Rough figures, taken from calculations and perturbed at random.

For B at the Si position complexed with B at the C position (BSi–BC) in 3C-silicon carbide, the approximate r2SCAN (0/+) defect level above the top of the valence band is about 0.2 eV.
Approximate HSE06 (2−/−) defect level above the top of the valence band for Al on Si's site next to a vacancy of N in beta-Si3N4 (P63/m): 4.14 eV.
Approximate HSE06 | Ca on Hf's site next to W on Hf's site in monoclinic HfO2 (P21/c) | (2−/−) defect level above the top of the valence band | 3.8 eV
The short answer is that the approximate HSE06 (2+/5+) defect level above the top of the valence band for the O self-interstitial complexed with Cl at the O position (O_i–Cl_O) in sapphire (alumina) (remark: Cl_O–O_i(+5) can rearrange into a lower defect; Cl_O–O_i(+5) has rearranged away from the named sites; Cl_O–O_i(+5) may not be converged) is -0.44 eV.
The predicted acceptor ionization energy (−/0) for a C interstitial complexed with substitutional Sb (C_i–Sb_Si) in diamond cubic silicon (Fd-3m), using approximate HSE06, is about 1.3 eV.
Method: approximate PBE0; property: acceptor ionization energy (−/0); structure: a F interstitial (F_i) in alpha-quartz silica (P3_221) (remark: F_i can rearrange into a lower defect); value: about 2.7 eV.
Evaluating the (3−/−) defect level above the top of the valence band for La on Zr's site next to a vacancy of O in HfZrO4 (Pc, an ordered alloy) with approximate r2SCAN gives about 4.63 eV.
Modelling a vacancy of Si next to interstitial H in ZrSiO4 (I41/amd) (remark: the host may rearrange around v_Si–H_i(0)) with approximate HSE06, one finds that the (3−/0) defect level above the top of the valence band is about 2.34 eV.
Result for a N interstitial complexed with Sn at the Hf position (N_i–Sn_Hf) in m-hafnium oxide (remark: Sn_Hf–N_i(+5) may not be converged), approximate PBE0 level, (3+/5+) defect level above the top of the valence band: 0.75 eV.
For the acceptor ionization energy (−/0) for La on Ca's site next to a vacancy of Ca in CaF2 (Fm-3m), the approximate r2SCAN value is about 0.44 eV.
Based on approximate HSE06, the (4+/6+) defect level above the top of the valence band for C at the N position complexed with Be at the Al position (CN–BeAl) in w-aluminum nitride (remark: Be_Al–C_N(+6) can rearrange into a lower defect; Be_Al–C_N(+6) may not be converged; Be_Al–C_N(+4) may not be converged) is estimated at about -0.1 eV.
Going by approximate HSE06, the (2+/3+) defect level above the top of the valence band for a vacant O site complexed with Y at the Al position (VO–YAl) in corundum (alumina) (remark: a lower state of Y_Al–v_O(+3) may be missing) should be 0.52 eV.
Approximate r2SCAN | Si at the Al position complexed with Hf at the Al position (SiAl–HfAl) in wurtzite aluminum nitride (P6_3mc) (remark: the host may rearrange around Hf_Al–Si_Al(-2)) | (2−/−) defect level above the top of the valence band | about 5.18 eV
We consider N on O's site next to Sc on Zr's site in monoclinic ZrO2 (P21/c), for which the approximate r2SCAN (2−/+) defect level above the top of the valence band is 1.44 eV.
